orthorhombic YTi₄N₆ (#63) / ML-DFT-r2SCAN / volume-normalised absorption cross-section of a small spherical particle in water over 400–700 nm: 5.36 μm²/μm³
La2PtIn3 (P63/mmc) / ML-DFT-r2SCAN / volume-normalised absorption cross-section of a small spherical particle in water over 400–700 nm: 15.6 μm²/μm³
hexagonal BaPtCa (#187) / ML-r2SCAN+rVV10 / volume-normalised absorption cross-section of a small spherical particle in water over 400–700 nm: 27.2 μm²/μm³
Cu2AgZn6 (C2/m) / ML-DFT-r2SCAN / volume-normalised absorption cross-section of a small spherical particle in water over 400–700 nm: 12.6 μm²/μm³